Calculated results with some random noise added

approximate HSE06 predicts that scandium at a zirconium site in monoclinic ZrO2 in P21/c (remark: the host may rearrange around Sc_Zr(+1)) has a thermodynamic +1/0 level above the valence band of 0.82 eV.